Output of a DFT surrogate for known or invented materials:

Calculations on Zr₁₂Al₃Ga₂Ni₄Ge₃ in P4/mmm with ML-DFT-r2SCAN yield a plasma frequency of 2.04 eV.